Values estimated by a neural network for materials that may not exist.

amorphous ZrₓHf₁₋ₓO₂ (x = 0.9) gate dielectric on ML WSe₂; ML-r2SCAN with hybrid band edges (remark: a learned potential made the glass; this method failed a lab check); electron barrier: 1.08 eV
amorphous Ga₂O₃ gate dielectric on InAs; ML-r2SCAN with hybrid band edges (remark: a learned potential made the glass; this method failed a lab check); electron barrier: 1.23 eV
amorphous Ta₀.₆Mg₀.₄O₁.₉ gate dielectric on InAs; ML-r2SCAN with hybrid band edges (remark: a learned potential made the glass; this method failed a lab check); electron barrier: 3.11 eV
amorphous Ba₂Ti₂Pd₉ gate dielectric on ML WS₂; ML-r2SCAN with hybrid band edges (remark: a learned potential made the glass; this method failed a lab check); electron barrier: 1.56 eV